CdBeS2 (space group Pna2_1), (111) face
functional: ML-r2SCAN
ionization potential: 6.4 eV

MgGa2Te4 (space group P-3m1), (01-13) face
functional: ML-r2SCAN
ionization potential: 5.1 eV

HfSnO4 (space group I4_1/amd), (112) face
functional: ML-r²SCAN+rVV10
ionization potential: 7.4 eV

Ba3Ta2O8 (space group C2/c), (110) face
functional: ML-r2SCAN
ionization potential: 4.5 eV